Machine-learning estimates, not calculations

quartz (SiO2) [P3221, No. 154], chromium in an interstitial position next to cadmium on the silicon site by ML-predicted hybrid DFT (HSE06) => pair binding energy (> 0 is attractive) for (Cd(Si)-Cr(i))^1- from Cd(Si)^2- + Cr(i)^1+ 2.99 eV
4H-SiC [P63mc], Fe on C's site next to Ga on Si's site by surrogate hybrid DFT (HSE06) => pair binding energy (> 0 is attractive) for E_F at midgap 0.87 eV